Predictions of a model fitted to DFT for materials that may not exist (not first-principles results):

Task: estimate the ML-r²SCAN+rVV10 result for a neutral Se vacancy (VSe) in tetragonal Rh$_{2}$In$_{4}$Y$_{8}$Se$_{9}$ [#139] (in the selenium-rich limit).
Answer: formation energy 4.29 eV